Approximate values from a learned model for possibly hypothetical materials.

Compound, Space group, System, Theory, Remark, Result
PaSbO5, Cmce, "Pa vacancy migration, ion charge: 3, path: the easiest", ML-r2SCAN on a learned potential's paths, -, migration barrier 3.0 eV
Ag3GePd9, C2/c, -, ML-HSE06, -, estimated band gap 0.0 eV
YZnAsO(10-11) surface, R-3m, from the bulk band edges, ML-HSE06, -, ionization energy 3.8 eV
Ac3Bi5O12, C2/m, -, ML-r2SCAN, -, shear modulus 26 GPa
RuSiO4, I41md, "neutral O vacancy, O-rich", ML-r2SCAN, -, formation energy 3.9 eV
GeI2F2(110) surface, C2/c, -, ML-r2SCAN, -, ionization energy 7.1 eV
Se2S, P2_1, -, ML-HSE06, -, electronic permittivity 6.5
MgCrAs2O7, C2, -, ML-HSE06, -, electronic permittivity 3.2
Ag2CdZn3Ga2S8, P1, Sn on Zn's site, ML-r2SCAN with HSE06 band edges, further charges may be stable, transition level above valence band (+1/0) 1.5 eV
MgRuAgAl, F-43m, -, ML-r2SCAN, -, plasma frequency 5.4 eV
HoS(100) (Fm-3m)/CdS(110) (F-43m), -, -, ML-r2SCAN+rVV10 with HSE06 band edges, this method failed a lab check; 4f levels left out, electron barrier 0.0 eV
Na2BrF, R-3m, (01-15) surface, ML-r2SCAN, -, surface energy 0.3 J/m²